Surrogate-model predictions

With ML-r2SCAN+rVV10, we obtain for Pm-3m Ti3AlC(100) on P63cm GdInO3(10-10) (remark: this method failed a lab check: work of separation) a work per unit area to separate the interface into two free surfaces of 2.67 J m⁻². Calculations on Ag2F(10-10) on top of ZrTe3(001) with ML-r2SCAN+rVV10 yield a work per unit area to separate the interface into two free surfaces of 0.73 J m⁻².